Output of a DFT surrogate (not calculations)

Calculations on C on N's site in LiBeN (P21/c) with ML-r²SCAN with HSE06 band edges (remark: further charges may be stable) yield a (-/0) level relative to the valence band maximum of 2.01 eV.
With ML-r²SCAN+rVV10, we obtain for 1L Sb₂Te₃ supported on Ta (111) an ideal work of separation (unrelaxed) of 4.90 J/m².
Calculations on the (112̄2) surface of Lu₅Ge₃C (P6₃/mcm) with ML-DFT (r2SCAN) yield an Ead of H using r²SCAN of -1.08 eV.
Calculations on a LaCrO₃ (100) (Pnma)/ScH₃ (100) (Pm3̄m) heterostructure with ML-r²SCAN+rVV10 with HSE06 band edges yield a band offset VBM(LaCrO₃) − VBM(ScH₃) of -1.80 eV.
Calculations on Cu6InGe (Pmm2) with ML-DFT (r2SCAN) yield a plasma frequency ωp of 7.24 eV.
With ML-r²SCAN+rVV10, we obtain for monolayer ZrNCl on NiSi2(110) an ideal work of separation (unrelaxed) of 0.28 J/m².
Calculations on a Pb₂ZrTiO₆ (100) (I4mm) [perovskite (110)]/CaTiO₃ (001) (Pnma) heterostructure with ML-r²SCAN+rVV10 with HSE06 band edges yield a band offset VBM(Pb₂ZrTiO₆) − VBM(CaTiO₃) of 1.02 eV.
Calculations on a neutral Mg vacancy in La3Mg2Co2 (C2/m) (Mg-rich) with ML-DFT (r2SCAN) yield a ΔEf of 0.88 eV.
Calculations on Ga₂Te₃Pd₄Pt₃ (P3̄m1) with ML-r²SCAN+rVV10 yield a ΔEf of -0.39 eV per atom.
Calculations on Nd2As2O7Cl2 (C2/m) with ML-DFT (r2SCAN) yield a static relative permittivity of 11.2.
Calculations on the (0 0 1) surface of COSCl₂ (P2₁/c) with ML-r²SCAN+rVV10 yield a specific surface energy of 0.13 J/m².
Calculations on amorphous Si55Zr39Ir6 oxynitride with 36% N with ML-r²SCAN with HSE06's shift (remark: a learned potential made the glass; this method failed a lab check) yield a predicted optical band gap Eg from the Tauc plot of 3.73 eV.
With ML-DFT (r2SCAN), we obtain for a-Sn₂₆.₉Zn₆.₅Y₂.₅O₆₄.₁ (remark: a learned potential made the glass) an εs of 14.9.
Calculations on crystalline WAlC₂ on top of amorphous HfO₂, interfacial oxygen 2 nm⁻² with ML-DFT (r2SCAN) (remark: a learned potential made the glass; this method failed a lab check) yield an EWF of 4.02 eV.
Calculations on a-Zn₄₂.₉Ge₄.₈O₅₂.₄ with ML-r²SCAN+rVV10 (remark: a learned potential made the glass) yield a formation energy per atom of -1.58 eV per atom.
Calculations on the (202̄3) surface of KNa₂ (P6₃/mmc) with ML-DFT (r2SCAN) yield a WF of 2.43 eV.
With ML-r²SCAN+rVV10, we obtain for a-GeSbTe (atomic ratio Ge:Sb:Te = 3:32:65) (remark: a learned potential made the glass) a formation energy per atom of 0.02 eV per atom.
With ML-DFT (r2SCAN), we obtain for Y3Zr on amorphous HfO2 with 4.5 O/nm² between them (remark: a learned potential made the glass) a work of separation W_sep without relaxation of 3.89 J/m².
With ML-r²SCAN+rVV10 with HSE06 band edges, we obtain for Cd (0001) in contact with LaScO₃ (010) a barrier height ΦBn of 2.56 eV.
With ML-r²SCAN, from the Fermi surface, we obtain for BGe (Pm3̄m) an average plasma frequency of 9.13 eV.
With ML-r²SCAN+rVV10 with HSE06 band edges, we obtain for an Au (111) (Fm3̄m) contact on MgRh₂O₄ (100) (Fd3̄m) (remark: this method failed a lab check) a barrier height ΦBn of 1.74 eV.
With ML-DFT (r2SCAN), we obtain for the (0 1 1) surface of ScMnNi (Imma) a specific surface energy of 1.87 J/m².
Calculations on the (001) surface of CsYIr4Si4 (P4/mmm) with ML-DFT (r2SCAN) yield a WF of 1.35 eV.
Calculations on Amm2 BaTiO3(010) on Immm CsS(010) with ML-r²SCAN+rVV10 with HSE06 band edges yield a band offset VBM(BaTiO₃) − VBM(CsS) of -1.91 eV.